Properties predicted by machine learning (not calculations)

According to ML-r2SCAN+rVV10, C7H4Ag3O5P [P2_1/c, no. 14] has a bulk modulus B0 of 36 GPa.
At the ML-PBEsol level, VIr2Ni [R-3m] shows a bulk modulus B0 of 313 GPa.
According to ML-r2SCAN+rVV10, Cl6ErK2Na [Cc, no. 9] has a bulk modulus B0 of 20 GPa.
According to ML-r2SCAN+rVV10, Ta2Zr5 [I4/mmm] has a bulk modulus B0 of 116 GPa.
According to ML-r2SCAN, KTi5C6 [R-3m] has a bulk modulus B0 of 162 GPa.
According to ML-r2SCAN, B6Co2Ir2PtTi2 [Amm2, no. 38] has a bulk modulus B0 of 274 GPa.
According to ML-r2SCAN+U, B2BaNiO5 [P1, no. 1] has a bulk modulus B0 of 68 GPa.
According to ML-r2SCAN, AsCaCu [P6_3/mmc, no. 194] has a bulk modulus B0 of 71 GPa.
According to ML-r2SCAN+rVV10, Cr4In3La2O18Pr2Sn [P2_1/c, no. 14] has a bulk modulus B0 of 190 GPa.
According to ML-r2SCAN+rVV10, As4TlY3 [P4_332, no. 212] has a bulk modulus B0 of 70 GPa.
According to ML-r2SCAN+rVV10, Ge3P3Rb [Pmc2_1, no. 26] has a bulk modulus B0 of 29 GPa.
According to ML-r2SCAN+rVV10, AgZnAlTe3 [I-42d] has a bulk modulus B0 of 51 GPa.
At the ML-r2SCAN+rVV10 level, La2PTe [R-3m, no. 166] shows a bulk modulus B0 of 68 GPa.
At the ML-r2SCAN level, GePd2Sn [Pbcm, no. 57] shows a bulk modulus B0 of 122 GPa.
According to ML-r2SCAN, Cs2H6Sn [Fm-3m, no. 225] has a bulk modulus B0 of 13 GPa.
At the ML-PBEsol level, Ta3Ti3V6Co2Re6Ge4 [P-1] shows a bulk modulus B0 of 244 GPa.